{"formula": "L12 HfIr3(100)/cubic gallium arsenide (110)", "xc": "ML-r²SCAN+rVV10", "remark": "this method failed a lab check", "ideal work of separation [J/m²]": 3.38}
{"formula": "YPd2Si2", "sg": "I4/mmm", "case": "neutral Y vacancy, Y-rich chemical potentials", "xc": "ML-r2SCAN meta-GGA", "defect formation enthalpy ΔHf [eV]": 4.59}
{"formula": "amorphous SiO2/HfO2 interface modified by an oxide layer of 75 at.% In and 25 at.% Ce on a cation basis", "xc": "ML-r2SCAN meta-GGA", "remark": "a learned potential made the glass; this method failed a lab check; the HfO2 is largely crystalline", "ΔVth [V]": -0.244}
{"formula": "CsIn3AgGeS7", "sg": "P-1", "xc": "ML-r²SCAN+rVV10", "κL (avg., isotopically pure, 300 K, r2SCAN-BTE) [W/mK]": 0.60}
{"formula": "indium(001)/bismuth telluride monolayer", "xc": "ML-r²SCAN+rVV10 with HSE06 band edges", "remark": "this method failed a lab check", "n-SBH [eV]": -0.75}
{"formula": "Be9C3N2", "sg": "P2/m", "xc": "ML-r²SCAN and HSE06", "electronic part of the relative permittivity (εel)": 5.79}
{"formula": "Al3Re on amorphous SiO2", "xc": "ML-r2SCAN meta-GGA", "remark": "a learned potential made the glass; this method failed a lab check", "Φm,eff [eV]": 3.90}
{"formula": "amorphous Co0.82B0.14Ga0.04", "xc": "ML-r2SCAN meta-GGA", "remark": "a learned potential made the glass", "volumetric mass density [g cm⁻³]": 8.53}